Estimates from a network trained on simulations for materials that may not exist (not simulated directly)

When amorphous Si26Ca13Te44Se17 is calculated with ML-r2SCAN+rVV10 (remark: a learned potential made the glass), the tensile modulus is 19.3 GPa.
We ran ML-r²SCAN on Mn4Al3Fe6Co9Rh2 [Immm] and found that its shear modulus is 109 GPa.